Compound; Space group; Method; Result
YNiIrSi2; I-4m2, no. 119; ML-r2SCAN; interband ε2 (1.25 eV) 27.4
Sr2MnSn2PtO12; P-3m1, no. 164; ML-r2SCAN; elastic constant (C33) 105 GPa
K2TlInSe4; I-42m, no. 121; ML-r2SCAN+rVV10 shifted to the HSE06 gap; birefringence at 589 nm 0.42
strontium thioaluminate (SrAl2S4); Fddd, no. 70; ML-r2SCAN; vibrational free energy (50 K) 46.5 meV/atom